ML-r2SCAN+rVV10 predicts that K(110) on Al2SiO5(101) (andalusite structure) (remark: this method failed a lab check) has a work of interfacial separation per unit area of 0.59 J m-2.

ML-r2SCAN+rVV10 predicts that Tl(0001) on a Mo-ended CuAl2-structured Mo2B(001) substrate (remark: this method failed a lab check) has a work of interfacial separation per unit area of 2.30 J m-2.

ML-r2SCAN+rVV10 predicts that Al(111) on a Ca-ended orthorhombic perovskite-structured CaSnO3(010) substrate (remark: this method failed a lab check) has a work of interfacial separation per unit area of 1.10 J m-2.

ML-r2SCAN+rVV10 predicts that Mo(110) on a TaN(001) (rock salt type) substrate (remark: this method failed a lab check) has a work of interfacial separation per unit area of 3.81 J m-2.

ML-r2SCAN+rVV10 gives Rh(111) on a rutile-structured MgF2(100) substrate (remark: this method failed a lab check) a work of interfacial separation per unit area of 0.42 J m-2.

ML-r2SCAN+rVV10 gives Co(0001) on WO2(100) (tugarinovite structure) (remark: this method failed a lab check) a work of interfacial separation per unit area of 2.11 J m-2.

ML-r2SCAN+rVV10 predicts that Co(0001) on a WC-ended ζ-Fe2N-structured W2C(110) substrate (remark: this method failed a lab check) has a work of interfacial separation per unit area of 4.29 J m-2.

ML-r2SCAN+rVV10 gives Na(110) on a rutile-structured SnO2(101) substrate (remark: this method failed a lab check) a work of interfacial separation per unit area of 1.96 J m-2.

ML-r2SCAN+rVV10 predicts that Al3Sc(111) on a monoclinic tungsten trioxide-structured WO3(001) substrate (remark: this method failed a lab check) has a work of interfacial separation per unit area of 1.68 J m-2.

ML-r2SCAN+rVV10 gives Sb(0001) on a δ-MoN-structured MoN(10−10) substrate (remark: this method failed a lab check) a work of interfacial separation per unit area of 0.65 J m-2.

ML-r2SCAN+rVV10 gives Mg(0001) on Ni2Si(210) (Co2Si structure) (remark: this method failed a lab check) a work of interfacial separation per unit area of 2.41 J m-2.

ML-r2SCAN+rVV10 gives CuZn(110) on ZrN(001) (rock salt structure) (remark: this method failed a lab check) a work of interfacial separation per unit area of 2.17 J m-2.

ML-r2SCAN+rVV10 gives Bi(0001) on a molybdenum disilicide-structured WSi2(101) substrate (remark: this method failed a lab check) a work of interfacial separation per unit area of 0.96 J m-2.

ML-r2SCAN+rVV10 predicts that Tl(0001) on Sc2O3(110) (bixbyite structure) (remark: this method failed a lab check) has a work of interfacial separation per unit area of 0.60 J m-2.

ML-r2SCAN+rVV10 gives CuAu(101) on a rutile-structured ZnF2(100) substrate (remark: this method failed a lab check) a work of interfacial separation per unit area of 0.51 J m-2.

ML-r2SCAN+rVV10 predicts that Pd(111) on a TaN-ended ε-Fe2N-structured Ta2N(10−11) substrate (remark: this method failed a lab check) has a work of interfacial separation per unit area of 3.52 J m-2.

ML-r2SCAN+rVV10 gives Cr(110) on a W-ended CuAl2-structured W2B(001) substrate (remark: this method failed a lab check) a work of interfacial separation per unit area of 5.22 J m-2.

ML-r2SCAN+rVV10 predicts that Sb(0001) on Ni2Si(210) (Co2Si structure) (remark: this method failed a lab check) has a work of interfacial separation per unit area of 1.30 J m-2.

ML-r2SCAN+rVV10 gives In(101) on a rhenium diboride-structured ReB2(10−10) substrate (remark: this method failed a lab check) a work of interfacial separation per unit area of 2.55 J m-2.

ML-r2SCAN+rVV10 gives Ga(010) on a molybdenum disilicide-structured WSi2(001) substrate (remark: this method failed a lab check) a work of interfacial separation per unit area of 2.29 J m-2.

ML-r2SCAN+rVV10 predicts that Cu3Au(111) on a TiSi2(001) (C49 type) substrate (remark: this method failed a lab check) has a work of interfacial separation per unit area of 2.85 J m-2.

ML-r2SCAN+rVV10 predicts that CuPd(110) on a MnP-structured PdSi(011) substrate (remark: this method failed a lab check) has a work of interfacial separation per unit area of 3.32 J m-2.

ML-r2SCAN+rVV10 gives Bi(0001) on a Fe2P-structured Pd2Si(11−21) substrate (remark: this method failed a lab check) a work of interfacial separation per unit area of 1.12 J m-2.

ML-r2SCAN+rVV10 predicts that Pt3Sn(111) on a Ti-ended 211 MAX-structured Ti2AlC(0001) substrate (remark: this method failed a lab check) has a work of interfacial separation per unit area of 5.15 J m-2.

ML-r2SCAN+rVV10 predicts that CoAl(110) on a TiAl-ended antiperovskite-structured Ti3AlC(001) substrate (remark: this method failed a lab check) has a work of interfacial separation per unit area of 3.35 J m-2.

ML-r2SCAN+rVV10 gives Y(0001) on a Mg-ended cubic perovskite-structured KMgF3(001) substrate (remark: this method failed a lab check) a work of interfacial separation per unit area of 0.79 J m-2.

ML-r2SCAN+rVV10 predicts that Pb(111) on a rock salt-structured LiF(001) substrate (remark: this method failed a lab check) has a work of interfacial separation per unit area of 0.25 J m-2.

ML-r2SCAN+rVV10 predicts that Os(0001) on a CrB-structured NbB(010) substrate (remark: this method failed a lab check) has a work of interfacial separation per unit area of 5.26 J m-2.

ML-r2SCAN+rVV10 predicts that Rh(111) on a Ca-ended orthorhombic perovskite-structured CaZrO3(010) substrate (remark: this method failed a lab check) has a work of interfacial separation per unit area of 1.33 J m-2.

ML-r2SCAN+rVV10 gives Pb(001) on a fluorite-structured BaF2(110) substrate (remark: this method failed a lab check) a work of interfacial separation per unit area of 0.23 J m-2.

ML-r2SCAN+rVV10 predicts that Pd(001) on IrSi(011) (MnP structure) (remark: this method failed a lab check) has a work of interfacial separation per unit area of 3.88 J m-2.

ML-r2SCAN+rVV10 gives Ta(110) on a rock salt-structured NbN(110) substrate (remark: this method failed a lab check) a work of interfacial separation per unit area of 4.43 J m-2.